formula	method	remark	ideal work of separation [J/m2]
cubic TiN(100)/hexagonal LiPd(10-10) interface	ML-r2SCAN+rVV10	this method failed a lab check	2.06
tetragonal SmSF(001)/orthorhombic CaTiO3(010) interface	ML-r2SCAN+rVV10	this method failed a lab check	1.15
rhombohedral InF3(0001)/body-centered cubic Ta(110) interface	ML-r2SCAN+rVV10	this method failed a lab check	2.79
rock-salt NbN(100)/cubic CdF2(111) interface	ML-r2SCAN+rVV10	this method failed a lab check	1.42
cubic RhSi(100)/pyroxene-type BiGaO3(001) interface	ML-r2SCAN+rVV10	this method failed a lab check	1.22
cubic CaTe(100)/rhombohedral Al2O3(0001) interface	ML-r2SCAN+rVV10	this method failed a lab check	1.12
hexagonal CuS(0001)/B1 MgO(100) interface	ML-r2SCAN+rVV10	this method failed a lab check	0.70
P63/mmc Co(0001) on F-43m InAs(111)A	ML-r2SCAN+rVV10	this method failed a lab check	2.08